# Estimates from a network trained on simulations for materials that may not exist

monoclinic Bi2ZrO5 (P2_1/c), Va_O defect by ML-r2SCAN with HSE06 band edges (remark: further charges may be stable) => (-/0) level relative to the valence band maximum 3.19 eV
orthorhombic CdSbP (Pna2_1), P_Cd defect by ML-r2SCAN+rVV10 with HSE06 band edges (remark: further charges may be stable) => (-/0) level relative to the valence band maximum 0.80 eV
monoclinic Cu2In2Se3S (C2), Mg_In defect by ML-HSE06 (remark: further charges may be stable) => (-/0) level relative to the valence band maximum 0.04 eV
orthorhombic Na3AgO2 (Ibam), H_i defect by ML-r2SCAN with HSE06 band edges (remark: further charges may be stable) => (-/0) level relative to the valence band maximum 1.90 eV
tetragonal diarsenic pentoxide, Ge_As defect by ML-r2SCAN with HSE06 band edges (remark: further charges may be stable) => (-/0) level relative to the valence band maximum 1.41 eV
monoclinic W3Se2S4 (Cm), Li_Se defect by ML-r2SCAN with HSE06 band edges (remark: further charges may be stable) => (-/0) level relative to the valence band maximum 0.63 eV
GeS2 (I-42d), Bi on Ge's site by ML-HSE06 (remark: further charges may be stable) => (-/0) level relative to the valence band maximum 1.61 eV
tetragonal Tb2Hf2O5Se2 (I4/mmm), Mg_Tb defect by ML-r2SCAN with HSE06 band edges (remark: further charges may be stable; 4f levels left out) => (-/0) level relative to the valence band maximum 0.13 eV